These calculated values have been blurred a little, so none is exact.

The approximate DFT (r2SCAN) result for the (-/2-) charge transition level above the VBM of a N–Hf defect pair (NO–HfAl) in alpha-alumina (R$\bar{3}$c) is 7.0 eV.
Applied to the La–vacancy pair moving on the Zr sublattice in monoclinic zirconia (charge state -5), approximate hybrid DFT (HSE06) gives the highest transition-state energy among solute hops as 2.4 eV.
For C2/c Y2SiO5(20-1) on P3121 BeF2(10-11), the approximate r2SCAN+rVV10 with HSE06 band edges CBO (Y$_2$SiO$_5$ − BeF$_2$) is about -1.37 eV.
When a Mg–Hf defect pair (MgAl–HfAl) in rhombohedral lanthanum aluminate (R$\bar{3}$c) is treated with approximate PBE0, the (+/0) charge transition level above the VBM is 0.99 eV.
Based on approximate hybrid DFT (HSE06), the (0/-) charge transition level below the CBM for a Li–Fe defect pair (LiGa–FeGa) in alpha-gallium nitride is estimated at 3.15 eV.
For Mo$_\text{i}$ diffusion in bixbyite yttrium oxide (charge state +2, unpaired electrons: 2) (remark: If the spin changes on the way, to 4 unpaired electrons, the barrier in r2SCAN could be as low as 2.21 eV; If the spin changes on the way, to 4 unpaired electrons, the barrier in HSE06 could be as low as 2.28 eV), the migration barrier for 3D diffusion at the approximate hybrid DFT (HSE06) level of theory is 2.4 eV.
Here the metastable (0/-) charge transition level below the CBM for a vacancy–F defect pair (VO–FO) in ordered Hf$_{0.5}$Zr$_{0.5}$O$_2$ (Pc, ordered arrangement of the alloy atoms) is given by approximate hybrid DFT (HSE06) as 0.48 eV.
We consider the Sn–vacancy pair moving on the Si sublattice in 4H-silicon carbide (charge state -2, unpaired electrons: 2), for which the approximate DFT (r2SCAN) 2D migration barrier in the (0 0 1) plane is about 3.07 eV.
